Estimated by a model fitted to DFT

Ba₂ZnSb₂(110)/CuGaSe₂(101) junction by ML-r2SCAN+rVV10 -> work of separation (WoS) 0.78 J m⁻²
LaNbO₄(010)/Ar(111) junction by ML-r2SCAN+rVV10 -> work of separation (WoS) 0.15 J m⁻²
P63/mcm Ta5N6(0001) on Pm-3m YbIn(111) by ML-r2SCAN+rVV10 -> work of separation (WoS) 2.8 J m⁻²
Sr₂TiO₄(001)/BaTe₃(001) junction by ML-r2SCAN+rVV10 -> work of separation (WoS) 0.35 J m⁻²
P63/m Ti3Se4(10-10) on Pm-3m Pd3Sn(110) by ML-r2SCAN+rVV10 -> work of separation (WoS) 1.9 J m⁻²
PrMg(110)/hexagonal BN(0001) junction by ML-r2SCAN+rVV10 (remark: this method failed a lab check: work of separation) -> work of separation (WoS) 0.31 J m⁻²
NbB₂(101̄1)/hexagonal Co(101̄1) junction by ML-r2SCAN+rVV10 -> work of separation (WoS) 3.88 J m⁻²
Cmcm Y3Ge4(001) on Pm-3m Ti3InN(100) by ML-r2SCAN+rVV10 -> work of separation (WoS) 2.55 J m⁻²
Hf₃Te₂(001)/TaB(111) junction by ML-r2SCAN+rVV10 -> work of separation (WoS) 1.11 J m⁻²
R-3m Ti8C5(0001) on R-3m Pt3Te4(0001) by ML-r2SCAN+rVV10 -> work of separation (WoS) 2.76 J m⁻²
CoPt(001)/InTe(111) junction by ML-r2SCAN+rVV10 -> work of separation (WoS) 2.5 J m⁻²
C2/c V2Se9(110) on P63/mmc AgAlO2(10-10) by ML-r2SCAN+rVV10 -> work of separation (WoS) 0.39 J m⁻²
TiIr₃(100)/α-W(110) junction by ML-r2SCAN+rVV10 -> work of separation (WoS) 6.26 J m⁻²
V(110)/corundum-structured In₂O₃(011̄2) by ML-r2SCAN+rVV10 (remark: this method failed a lab check: a work of adhesion's change between two substrates) -> interfacial cleavage energy 4.11 J m⁻²
cubic C(100)/KLaO₂(101̄4) junction by ML-r2SCAN+rVV10 -> work of separation (WoS) 2.18 J m⁻²
hexagonal NbN(101̄2)/cubic SrZrO₃(100) junction by ML-r2SCAN+rVV10 (remark: this method failed a lab check: work of separation) -> work of separation (WoS) 3.11 J m⁻²
PaIr₃(111)/NdB₆(111) junction by ML-r2SCAN+rVV10 -> work of separation (WoS) 3.94 J m⁻²
Nb₂C(100)/SrMg(110) junction by ML-r2SCAN+rVV10 -> work of separation (WoS) 2.13 J m⁻²
W₅Si₃(110)/Ni₂Ge(100) junction by ML-r2SCAN+rVV10 -> work of separation (WoS) 3.84 J m⁻²
I4/mcm Ta2Si(112) on P4/mbm Ta3B2(110) by ML-r2SCAN+rVV10 -> work of separation (WoS) 5.01 J m⁻²
I4/mcm W2B(101) on P63mc MoN(10-11) by ML-r2SCAN+rVV10 -> work of separation (WoS) 5.25 J m⁻²
Cr₃C(010)/CuAlSe₂(101) junction by ML-r2SCAN+rVV10 (remark: this method failed a lab check: work of separation) -> work of separation (WoS) 2.97 J m⁻²
KLaO₂(0001)/cubic ZnS(110) junction by ML-r2SCAN+rVV10 -> work of separation (WoS) 0.19 J m⁻²
NaBiO₃(0001)/CdTe(111)B junction by ML-r2SCAN+rVV10 -> work of separation (WoS) 0.61 J m⁻²